About these data: all values are estimated by a machine-learned model of the named method and are neither calculated nor measured. Some random noise has been added.

Method: surrogate r2SCAN; property: relaxed separation work (lower of the values for leaving the impurity on the film or on the substrate); structure: Pt(001) on PtCoO2(01-12) (delafossite structure) with 5.8 C atoms per square nanometre trapped beneath the film (remark: not checked against measurements); value: 1.41 J/m².
In the case of an interface holding Mn impurities at 6.8e14 cm⁻² between TiAl(101) and Hf-ended orthorhombic perovskite-type SrHfO3(101) (remark: not checked against measurements), the impurity-modified work of separation from surrogate r2SCAN is 2.0 J/m².
For the interfacial work of separation (both surfaces relaxed, impurity retained by the one that binds it more strongly) of the Ru(0001)/Zr-ended orthorhombic perovskite-type CaZrO3(010) stack with B at an areal density of 10.4 nm^-2 between the layers (remark: this method failed a lab check: a work of adhesion's change between two substrates), surrogate r2SCAN+rVV10 yields 3.1 J/m2.
Within the surrogate r2SCAN+rVV10 approximation, the work of separation after relaxation for Ag(111)/Al-ended 211 MAX-type Ti2AlC(0001) with 6.2 Cl atoms per square nanometre between film and substrate (remark: this method has passed no lab check, and failed one on pairs that react) takes the value 0.7 J/m2.
Based on surrogate r2SCAN, the work of separation after relaxation for Ta(110)/Sc2O3(110) (bixbyite structure) with a sheet density of 7.3e14 S atoms per cm² between film and substrate (remark: not checked against measurements) is estimated at 0.4 J/m2.
Evaluating the work of separation for Pt(001) on HfSiO4(100) (zircon structure) with O at 2.6 atoms per nm² trapped beneath the film (remark: this method failed a lab check: a work of adhesion's change between two substrates) with surrogate r2SCAN+rVV10 gives 1.53 J/m².
The surrogate r2SCAN+rVV10 prediction for the impurity-modified work of separation of Ti(0001) on rhombohedral trifluoride-type AlF3(01-12) with 7.6 atoms of Zr per square nanometre where the two meet (remark: this method failed a lab check: a work of adhesion's change between two substrates) is 1.1 J/m².
For Pt(111) deposited over Cl impurities at 2.1e14 cm⁻² on O-ended PtCoO2(0001) (delafossite structure) (remark: not checked against measurements), the surrogate r2SCAN relaxed work of adhesion is 0.37 J/m2.
The surrogate r2SCAN relaxed adhesion energy (work per area to split the interface, minimized over which surface keeps the impurity) for Co(0001)/In2O3(01-12) (corundum structure) with 0.17 ML of O between film and substrate (remark: not checked against measurements) is 1.1 J/m².
The relaxed adhesion energy (work per area to split the interface, minimized over which surface keeps the impurity) obtained with surrogate r2SCAN+rVV10 for W(110)/Ta-ended tungsten carbide-type TaN(10-12) with 1.2e15 B atoms per square centimetre between film and substrate (remark: this method has passed no lab check, and failed one on pairs that react) is about 4.99 J/m2.
Evaluating the relaxed separation energy per unit area for Sn(100) deposited over 5.7e14 B atoms per square centimetre on rock salt-type ZrN(001) (remark: not checked against measurements) with surrogate r2SCAN gives 0.93 J/m2.
For the Pt(111)/PtCoO2(01-12) (delafossite structure) boundary decorated with a sheet density of 1.2e15 C atoms per cm² (remark: this method has passed no lab check, and failed one on pairs that react), surrogate r2SCAN+rVV10 gives the relaxed work of separation (cost per unit area of detaching the film, with the impurity on the more favourable face) as about 1.93 J/m².
Within surrogate r2SCAN+rVV10, the interfacial work of separation for an overlayer of Pb(111) on La2SiO5(100) (X1 oxyorthosilicate structure) with C at 12.4 atoms per nm² at the buried interface (remark: this method failed a lab check: a work of adhesion's change between two substrates) comes to about 0.7 J/m².
For the relaxed work of separation (impurity left on the energetically preferred surface) of the Ir(111)/anti-CdI2-type Ta2C(0001) boundary decorated with O impurities at 8.6e14 cm⁻² (remark: not checked against measurements), surrogate r2SCAN yields 0.9 J/m².
For the Mg(0001)/Mo2C(111) (ζ-Fe2N structure) interface after the addition of 11.2 atoms/nm² of Cl (remark: not checked against measurements), surrogate r2SCAN gives the relaxed interfacial work of separation as 0.35 J/m2.
In the case of Ir(001) on Li2SiO3(100) (lithium metasilicate structure) with Al at a dose of 1.1e15 cm^-2 where the two meet (remark: not checked against measurements), the relaxed work of separation from surrogate r2SCAN is 0.64 J/m2.
For reference, the surrogate r2SCAN+rVV10 separation energy per unit area (after relaxation, impurity kept on the side that minimizes the energy) for an overlayer of Na(110) on rhombohedral perovskite-type LaAlO3(11-20) with F impurities at 8.7e14 cm⁻² at the buried interface (remark: this method failed a lab check: a work of adhesion's change between two substrates) is 1.2 J/m².
